Estimates, from a fitted model

Each compound, then its ML-estimated Young's modulus [GPa]
Ta0.82V0.18C | 508
ZnPt2 | 190
CeGe1.78Si0.22Rh2 | 170
Sr(HO)2 | 48
Pnma BaZrSe3 | 68
Sr3SbFeO7 | 170
Ba0.92Ni4As2.3Sn9.7 | 110
Co0.83Fe0.17O (Fm-3m, cubic) | 170
Zr0.044Co6.32Si0.8W0.836 | 260
Sc0.33Yb1.67Si2O7 | 190
C2/m Co4In13 | 110
Zr0.85Ti0.15O0.98 | 270
Ti3.5Co19.5As6 | 190
BaDy2Fe2O7 | 180
yttrium oxyselenide (Y2O2Se) | 160
Hf0.98Zr0.02Si2 | 240
Ba0.42Co4Sb10.5Ge1.5 | 140
AuSb0.3As0.7O4 | 44
Ce3Na4Ge4 | 61
RhReB | 340
BFe0.84Ni0.16 | 340
ditungsten nitride (W2N) | 380
Pt3C | 160
SmB2Rh2S (I4/mmm, tetragonal) | 180
Ca4OCl5.64Br0.36 | 47
CrTaNbPdC4 | 350
MnPtNi | 210
Lu5Si4 | 150
Tl0.3In0.7 | 15
Zr2ZnC | 190
Nb0.54Mn0.333Mg0.037Al0.09 | 190
Pt0.77Nb0.23P2 | 240